Predictions of a model fitted to DFT for possibly hypothetical materials (not calculations).

ML-PBE0 predicts that interstitial O in NbAsO4 [P-1] (remark: further charges may be stable) has a (+/0) donor level above the valence band of 1.31 eV.

ML-DFT-r2SCAN gives MnCo5Al6(111) [P4/mmm, #123] an E_vac − EF of 4.45 eV.

ML-HSE06+D3 predicts that Cs6Mg5As4Se2 [Ibam, #72] has a predicted band gap of 2.10 eV.

ML-r2SCAN+rVV10 gives 1L BiOCl supported on Pd(111) an energy per unit area to separate the interface into unrelaxed slabs of 0.61 J/m².

ML-DFT-r2SCAN predicts that Ta2O5-ZrO2-TiO2 glass (38 mol% ZrO2 and 16.1 mol% TiO2, balance Ta2O5) (remark: a learned potential made the glass) has a static dielectric constant of 20.6.

ML-r2SCAN+rVV10 predicts that a trigonal CdAs2O6(10-10)/rhombohedral Bi(01-12) stack (remark: this method failed a lab check) has a separation work of 0.63 J/m².

ML-DFT-r2SCAN gives Ti6GeSc [P63mc, #186] a rigidity modulus of 46.1 GPa.

ML-DFT-r2SCAN gives Ge67Se15Sb13Te5 glass (remark: a learned potential made the glass) a static dielectric constant of 26.2.

ML-DFT-HSE06 gives P on Si's site in Ca4Al2Si2O11 [C2] (remark: further charges may be stable) a (0/−) acceptor level above the valence band of 5.01 eV.

ML-DFT (LDA) gives Ta4NiW2C3N3 [P-6m2, #187] a rigidity modulus of 208 GPa.

ML-DFT-r2SCAN predicts that a dilute Y dopant in zinc [Fm-3m, #225] has an E_sol relative to the pure solute element of -0.67 eV.

ML-DFT-r2SCAN gives Ca4MnN4 [Pnma, #62] an electron band mass of 5.4 m0.

ML-r2SCAN+rVV10 predicts that the (211) surface of SrMo2O5 [Pmma] has an E_vac − EF of 3.89 eV.

ML-r2SCAN+rVV10 predicts that Ga83Ge17 glass (remark: a learned potential made the glass) has a dens. of 5.70 g/cm³.

ML-r2SCAN+rVV10 predicts that Rb3NbSe4 [I-43m, #217] has a predicted band gap of 2.11 eV.

ML-DFT-r2SCAN gives Al8TlIn7O8(211) [Imma, #74] an E_vac − EF of 4.05 eV.